# Values estimated by a neural network for materials that may not exist (not first-principles results)

Task: estimate the ML-DFT (r2SCAN) result for Lu3Si5 on N-terminated diamond(001).
Answer: interface energy 1.81 J/m2